Estimated by a model fitted to DFT

When a defect pair of interstitial Be and Ti replacing In in indium phosphide (InP) is calculated with estimated HSE06, the pairing energy (energy cost of separating the pair) for Ti_In^0 + Be_i^2+ → (Ti_In-Be_i)^2+ is 0.25 eV.
When a defect pair of Zr replacing Al and Li replacing Al in alpha-alumina is calculated with estimated HSE06 (remark: shallow levels aren't counted), the (2+/1+) level relative to the valence band maximum is 0.27 eV.
When migration of the W interstitial in aluminum arsenide (AlAs) (+2 charge state) is calculated with surrogate HSE06, the migration barrier is 1.51 eV.
When vacancy-assisted diffusion of substitutional In on C sites in silicon carbide (SiC) [P6_3mc] (4H, +1 charge state) is calculated with ML-r2SCAN, the migration barrier is 6.31 eV.
When a defect pair of interstitial Cr and Sb replacing Ga in monoclinic gallium oxide is calculated with ML-HSE06, the pairing energy (energy cost of separating the pair) for Sb_Ga^0 + Cr_i^1+ → (Sb_Ga-Cr_i)^1+ is 0.29 eV.
When Be on Cd's site next to Br on Te's site in zinc-blende CdTe [F-43m] is calculated with estimated HSE06, the pairing energy (energy cost of separating the pair) for Be_Cd^0 + Br_Te^1+ → (Be_Cd-Br_Te)^1+ is 0.01 eV.
When a defect pair of interstitial Fe and F replacing O in hafnium oxide (HfO2) [Pca2_1] is calculated with ML-predicted HSE06, the pairing energy (energy cost of separating the pair) for n-type limit, E_F = E_c is 0.89 eV.
We ran estimated HSE06 on B on Si's site next to Be on Si's site in diamond cubic Si [Fd-3m] and found that its pairing energy (energy cost of separating the pair) for B_Si^1- + Be_Si^2- + 2 h⁺ → (B_Si-Be_Si)^1- is -0.11 eV.
When a defect pair of Cl replacing N and a B antisite on the N site in h-boron nitride is calculated with surrogate HSE06, the pairing energy (energy cost of separating the pair) for n-type limit, E_F = E_c is 0.99 eV.
When a defect pair of a vacancy on the O sublattice and Li replacing Ti in tetragonal strontium titanate [I4/mcm] is calculated with surrogate HSE06, the pairing energy (energy cost of separating the pair) for neutral defects is 5.77 eV.
We ran ML-predicted HSE06 on a defect pair of Te replacing S and Se replacing S in 2H-tungsten disulfide and found that its pairing energy (energy cost of separating the pair) for Se_S^0 + Te_S^0 → (Se_S-Te_S)^0 is -0.11 eV.
We ran estimated HSE06 on a defect pair of interstitial N and interstitial Cl in ceria (CeO2) [Fm-3m] and found that its pairing energy (energy cost of separating the pair) for Cl_i^1+ + N_i^3+ → (Cl_i-N_i)^4+ is 0.36 eV.
When Be on Hf's site next to a vacancy of O in HfZrO4 [Pc] (an ordered alloy) is calculated with ML-predicted HSE06 (remark: shallow levels aren't counted), the (2−/4−) level relative to the valence band maximum is 5.47 eV.
We ran ML-estimated HSE06 on B on Si's site next to Be on Si's site in alpha-quartz SiO2 [P3221] and found that its pairing energy (energy cost of separating the pair) for B_Si^0 + Be_Si^1+ → (B_Si-Be_Si)^1+ is 1.58 eV.
When a defect pair of Mg replacing Si and Ag replacing Si in zinc-blende Si0.5Ge0.5 (alloy with ordered site occupancy) is calculated with ML-predicted HSE06, the pairing energy (energy cost of separating the pair) for Ag_Si^0 + Mg_Si^2- → (Ag_Si-Mg_Si)^2- is 0.17 eV.
When a defect pair of a Si antisite on the N site and As replacing N in β-silicon nitride is calculated with ML-predicted HSE06 (remark: shallow levels aren't counted), the (1+/1−) level's depth below the conduction band minimum is 2.29 eV.
When As on O's site next to Cu on Zr's site in monoclinic ZrO2 [P21/c] is calculated with estimated HSE06, the pairing energy (energy cost of separating the pair) for As_O^1- + Cu_Zr^2- → (As_O-Cu_Zr)^3- is 1.07 eV.
We ran ML-predicted HSE06 on a defect pair of Be replacing Al and As replacing N in aluminum nitride (AlN) and found that its pairing energy (energy cost of separating the pair) for As_N^1+ + Be_Al^1- → (As_N-Be_Al)^0 is 1.66 eV.
When a defect pair of Ge replacing Cu and Ag replacing Cu in cuprite cuprous oxide is calculated with surrogate HSE06, the pairing energy (energy cost of separating the pair) for neutral defects is 0.13 eV.
We ran ML-HSE06 on a defect pair of a C self-interstitial and a Cr substitutional in cubic diamond (carbon) (remark: shallow levels aren't counted) and found that its (1+/0) level's depth below the conduction band minimum is 3.68 eV.
When a defect pair of an O self-interstitial and W replacing Y in cubic yttrium oxide [Ia-3] is calculated with ML-predicted HSE06, the pairing energy (energy cost of separating the pair) for W_Y^3+ + O_i^2- → (W_Y-O_i)^1+ is 2.33 eV.
When a defect pair of a vacancy on the Ga sublattice and P replacing Ga in gallium nitride (GaN) is calculated with surrogate HSE06, the pairing energy (energy cost of separating the pair) for n-type limit, E_F = E_c is 2.69 eV.
When a defect pair of a vacancy on the Ge sublattice and Sn replacing Ge in rutile germanium dioxide [P4_2/mnm] is calculated with ML-estimated HSE06, the pairing energy (energy cost of separating the pair) for Sn_Ge^0 + V_Ge^0 → (Sn_Ge-V_Ge)^0 is 0.43 eV.
When a defect pair of P replacing S and Be replacing Mo in molybdenite (molybdenum disulfide) [P6_3/mmc] is calculated with estimated HSE06, the pairing energy (energy cost of separating the pair) for Be_Mo^1- + P_S^1- → (Be_Mo-P_S)^2- is 0.35 eV.